Estimates for ideal, clean interfaces

## ThN(100) (Fm3̄m) on a Co₂FeSi(100) (Fm3̄m) substrate
ML-estimated r2SCAN+rVV10 results
work of separation (WoS): 3.31 J m-2

## GaN(110) (F4̄3m) on a Cu₃NbS₄(110) (P4̄3m) substrate
ML-estimated r2SCAN+rVV10 results
work of separation (WoS): 0.96 J m-2

## Pt(001) on MgB-terminated aluminium diboride-structured MgB₂(101̄4)
ML-estimated r2SCAN+rVV10 results
remark: this method has passed no lab check, and failed one on pairs that react
interfacial cleavage energy: 4.19 J m-2

## PdHg(111) (P4/mmm) on a BaO(100) (Fm3̄m) substrate
ML-estimated r2SCAN+rVV10 results
remark: this method failed a lab check: work of separation
work of separation (WoS): 1.02 J m-2

## ScS(100) (Fm3̄m) on a Mo₂GaC(0001) (P6₃/mmc) substrate
ML-estimated r2SCAN+rVV10 results
work of separation (WoS): 2.59 J m-2

## YbHg(110) (Pm3̄m) on a SrSn(010) (Cmcm) substrate
ML-estimated r2SCAN+rVV10 results
work of separation (WoS): 1.23 J m-2

## Ni(111) (Fm3̄m) on a Zn₂SnO₄(001) (Imma) [spinel (100)] substrate
ML-estimated r2SCAN+rVV10 results
remark: this method failed a lab check: work of separation
work of separation (WoS): 1.81 J m-2

## Ti₈C₅(0001) (R3̄m) on a Ti₂C(111) (Fd3̄m) substrate
ML-estimated r2SCAN+rVV10 results
work of separation (WoS): 6.51 J m-2

## P213 RhSi(100) on Pm-3m NbRh3(110)
ML-estimated r2SCAN+rVV10 results
work of separation (WoS): 3.84 J m-2

## Fm-3m ErSb(100) on Cc Cu2GeS3(010)
ML-estimated r2SCAN+rVV10 results
remark: this method failed a lab check: work of separation
work of separation (WoS): 0.91 J m-2

## P63/mmc Be(10-10) on P-4m2 Ga2AsP(112) [zincblende (110)]
ML-estimated r2SCAN+rVV10 results
remark: this method failed a lab check: work of separation
work of separation (WoS): 1.48 J m-2

## Cmcm CrB(111) on Pmmn Cu3Al(001)
ML-estimated r2SCAN+rVV10 results
work of separation (WoS): 3.23 J m-2

## ScAl₃(110) (Pm3̄m) on a CuTe(001) (Pmmn) substrate
ML-estimated r2SCAN+rVV10 results
work of separation (WoS): 1.08 J m-2

## ScS(100) (Fm3̄m) on a Si₃Ge(110) (P4̄m2) [diamond structure (100)] substrate
ML-estimated r2SCAN+rVV10 results
remark: this method failed a lab check: work of separation
work of separation (WoS): 1.19 J m-2

## Ru(0001) on Cu2O(111) (cuprite structure)
ML-estimated r2SCAN+rVV10 results
remark: this method failed a lab check: a work of adhesion's change between two substrates
interfacial cleavage energy: 2.41 J m-2

## P63mc ZnO(11-20) on R-3m NaN3(01-12)
ML-estimated r2SCAN+rVV10 results
work of separation (WoS): 0.59 J m-2